BaNdAlO4 (barium neodymium aluminum oxide) (P2_12_12_1), Ba vacancy (V_Ba) by ML-r2SCAN with HSE06 band edges (remark: further charges may be stable; 4f levels left out) → acceptor ionization energy (-1/0) 0.90 eV
Mg3WN4 (Pmn21), Li on Mg's site by ML-HSE06 (remark: further charges may be stable) → acceptor ionization energy (-1/0) 0.61 eV
CaO2 (Immm) by ML-r²SCAN → ε_s 8.4
Ba2Rh4ZnB3 (barium rhodium zinc boride) (P-4m2) by ML-r²SCAN → bulk modulus B 102 GPa
Cr3Au2O2 (chromium gold oxide) (P6_3/mmc), (10-10)-oriented surface by ML-r²SCAN → E_ad of H using r²SCAN -0.35 eV
GdSi2 in contact with β-Ga2O3(100) by ML-r2SCAN with HSE06 band edges (remark: this method failed a lab check; 4f levels left out) → electron Schottky barrier 0.15 eV
Mg4N2O (Cm) by ML-r²SCAN → estimated bandgap 1.82 eV
AlBi2Rh (C2/c), (11-1) surface by ML-GGA-PBEsol → work function Φ 4.14 eV